ML-r2SCAN gives Zn2SeS [P-4m2] an effective hole mass of 0.67 m_0.

ML-r2SCAN gives a neutral O vacancy defect (Va_{O}) in Sr₂V₂O₇ [P-1, no. 2] (at the O-rich extreme) a formation energy E_f of 4.51 eV.

ML-r2SCAN gives KCuZn₂As₂S₆(001) [I-42m, no. 121] a surface energy per unit area of 0.33 J/m^2.

ML-r²SCAN+rVV10 gives Mg₂SnGeAs₄ [I-4, no. 82] a heat of formation of -0.37 eV per atom.

ML-r²SCAN+rVV10 predicts that 1L-WS₂ contacted by Nb₂CS₂ has an ideal work of separation (unrelaxed) of 0.33 J/m^2.

ML-r²SCAN+rVV10 gives bilayer GeS (remark: this method failed a lab check) a reversible work of separation per unit interface area of 0.461 J/m^2.

ML-r2SCAN gives Mn₂Rh₄Ir₃ [C2/m, no. 12] an estimated band gap of 0.00 eV.

ML-r2SCAN gives amorphous Ti–Hf–Nb alloy (58 at.% Ti, 22 at.% Hf and 20 at.% Nb) (remark: a learned potential made the glass) a formation energy E_f of 0.14 eV per atom.

ML-r2SCAN gives CaP2O6 [C2/m] an electronic dielectric constant of 2.52.

ML-r2SCAN predicts that the (0001) surface of Ti11Cr7Ni21Sb33 [R-3m] has a surface energy per unit area of 0.76 J/m^2.

ML-r²SCAN+rVV10 gives FrCaSbSe4 [P21/m] an effective hole mass of 0.97 m_0.

ML-r²SCAN+rVV10 gives FrHgBr₂F [I4/mmm, no. 139] an effective mass of electrons of 0.32 m_0.